# Values estimated by a neural network for real and hypothetical materials

According to ML-r2SCAN+rVV10, Ba–N glass (95 at.% Ba and 5 at.% N, 2.700 g/cc) (remark: a learned potential made the glass) has a Young's modulus of 33.2 GPa.

At the ML-r2SCAN+rVV10 level, amorphous Al64P24Mn12 oxide (remark: a learned potential made the glass) shows a Young's modulus of 102 GPa.

According to ML-r2SCAN+rVV10, zirconium silicon oxide glass (Zr0.52Si0.48O2) (remark: a learned potential made the glass) has a Young's modulus of 92 GPa.

At the ML-r²SCAN level, amorphous W56Pt30Ti6Al8 (remark: a learned potential made the glass; the modulus is about 15% above a fully relaxed glass's) shows a Young's modulus of 185 GPa.

At the ML-r2SCAN+rVV10 level, BGaWOx glass (B:Ga:W = 61:32:7) (remark: a learned potential made the glass) shows a Young's modulus of 45.9 GPa.

At the ML-r2SCAN+rVV10 level, amorphous Ti81La11Si8 oxide (remark: a learned potential made the glass) shows a Young's modulus of 112 GPa.

At the ML-r2SCAN+rVV10 level, silicon aluminum phosphorus oxide glass (Al/(Si+Al+P) = 0.16, P/(Si+Al+P) = 0.07) (remark: a learned potential made the glass) shows a Young's modulus of 70 GPa.

According to ML-r2SCAN+rVV10, Sr–Te–Se glass (16 at.% Sr, 34 at.% Te and 50 at.% Se) (remark: a learned potential made the glass) has a Young's modulus of 21.1 GPa.

At the ML-r2SCAN+rVV10 level, amorphous Al57Ge28Si15 oxide (remark: a learned potential made the glass) shows a Young's modulus of 109 GPa.

According to ML-r2SCAN+rVV10, Pt–C–N glass (5 at.% Pt, 86 at.% C and 9 at.% N, 2.609 g/cc) (remark: a learned potential made the glass) has a Young's modulus of 368 GPa.

According to ML-r2SCAN+rVV10, ZrHfLaSiOx glass (Zr:Hf:La:Si = 41:40:13:6) (remark: a learned potential made the glass) has a Young's modulus of 127 GPa.

According to ML-r²SCAN, non-crystalline Zr–Si–B (77 at.% Zr, 7 at.% Si and 16 at.% B) (remark: a learned potential made the glass; the modulus is about 15% above a fully relaxed glass's) has a Young's modulus of 92 GPa.

According to ML-r2SCAN+rVV10, amorphous W55Zn45 oxide (remark: a learned potential made the glass) has a Young's modulus of 47.3 GPa.

According to ML-r2SCAN+rVV10, amorphous Zr5Te95 (remark: a learned potential made the glass) has a Young's modulus of 19.5 GPa.

At the ML-r2SCAN+rVV10 level, aluminum magnesium oxide glass (Mg/(Al+Mg) = 0.11) (remark: a learned potential made the glass) shows a Young's modulus of 154 GPa.

At the ML-r2SCAN+rVV10 level, amorphous P35Se41S24 (remark: a learned potential made the glass) shows a Young's modulus of 14.0 GPa.

According to ML-r²SCAN, non-crystalline Ti–Zr–Ca (44 at.% Ti, 28 at.% Zr and 28 at.% Ca) (remark: a learned potential made the glass; the modulus is about 15% above a fully relaxed glass's) has a Young's modulus of 40.0 GPa.

At the ML-r2SCAN+rVV10 level, amorphous N57Si43 at 2.413 g/cm³ (remark: a learned potential made the glass) shows a Young's modulus of 178 GPa.

At the ML-r2SCAN+rVV10 level, As–Se–S glass (53 at.% As, 14 at.% Se and 33 at.% S) (remark: a learned potential made the glass) shows a Young's modulus of 16.4 GPa.

According to ML-r2SCAN+rVV10, Al-Hf-Zr-O-N glass (cation ratio Al:Hf:Zr = 55:30:15, N/(N+O) = 0.25) (remark: a learned potential made the glass) has a Young's modulus of 160 GPa.

At the ML-r2SCAN+rVV10 level, amorphous In46Ge32Sn22 oxide (remark: a learned potential made the glass) shows a Young's modulus of 101 GPa.

According to ML-r2SCAN+rVV10, TiAlLaOx glass (Ti:Al:La = 40:31:29) (remark: a learned potential made the glass) has a Young's modulus of 106 GPa.

According to ML-r²SCAN, amorphous Fe92P8 (remark: a learned potential made the glass; the modulus is about 15% above a fully relaxed glass's) has a Young's modulus of 146 GPa.

According to ML-r2SCAN+rVV10, MgYSiOx glass (Mg:Y:Si = 52:26:22) (remark: a learned potential made the glass) has a Young's modulus of 112 GPa.